Task: estimate the ML-r2SCAN+rVV10 result for monoclinic Nb₂O₅(100) on top of monoclinic Bi₂Ti₄O₁₁(100) (remark: this method failed a lab check).
Answer: work per unit area to separate the interface into two free surfaces 0.81 J/m2

Task: estimate the ML-r2SCAN+rVV10 result for cubic InAs(110) on top of cubic BeTe(100) (remark: this method failed a lab check).
Answer: work per unit area to separate the interface into two free surfaces 0.72 J/m2